Estimates, from a fitted model

Columns: ML-estimated ε_0; ML-estimated thermal conductivity [W/(cm K)]; ML-estimated ΔH_f [eV/atom]; ML-estimated highest phonon frequency [cm⁻¹]; ML-estimated fundamental gap [electron volts]
Zn<sub>7</sub>SrSi<sub>3</sub>SO<sub>13</sub>: 8.1 0.0291 -2.40 962 4.49
Sr6Nd3Ta3PtO20: 23.8 0.0126 -3.21 812 2.91